compound & symmetry & case & functional & remark & result \\
\hline
orthorhombic Al$_{4}$CO$_{4}$(010) with a hexagonal C(0001) overlayer & - & - & ML-r²SCAN+rVV10 & this method failed a lab check & W$_{sep}$ 0.24 J/m^2 \\
Pt & Fm-3m & dilute V solute & ML-r²SCAN & - & heat of solution ΔH$_{sol}$ from the pure element -2.62 eV \\
hexagonal LaCu$_{2}$(10-11) contact to tetragonal ZnIn$_{2}$Se$_{4}$(100) & - & - & ML-r²SCAN+rVV10 with HSE06 band edges & this method failed a lab check & Φ$_{Bn}$ 0.23 eV \\
PtSn$_{2}$ contact on AlGaSb$_{2}$(110) & - & - & ML-r²SCAN with HSE06 band edges & this method failed a lab check & Φ$_{Bn}$ 0.51 eV \\
tetragonal TaBe$_{3}$ & P4/mmm & - & ML-r²SCAN & - & bulk modulus 165 GPa \\
MgCu2SeS2 & Cc & - & ML-r²SCAN+rVV10 & - & bulk modulus 72 GPa \\
K3NS2O6·H2O & P-1 & - & ML-r²SCAN & - & formation energy per atom -1.60 eV/atom \\
Mo(Zr) alloy at 600 K & - & - & ML-r²SCAN & - & grain-boundary segregation free energy ΔG$_{seg}$ -0.62 eV \\
a-Ge–Te–Se (51 at.% Ge, 20 at.% Te and 29 at.% Se) & - & - & ML-r²SCAN+rVV10 & a learned potential made the glass & material density 5.11 g cm⁻³ \\
Zr3Zn2Cd2GeN8 & C2/c & - & ML-r²SCANh & - & total (electronic + ionic) dielectric constant 27.8 \\
rhombohedral RbYS$_{2}$(0001) with a tetragonal FePt(101) overlayer & - & - & ML-r²SCAN+rVV10 & this method failed a lab check & W$_{sep}$ 0.39 J/m^2 \\
Cu(111) on Sr-ended SrZrO3(101) (orthorhombic perovskite structure) & - & - & ML-r²SCAN+rVV10 with HSE06 band edges & - & Φ$_{Bn}$ 1.99 eV \\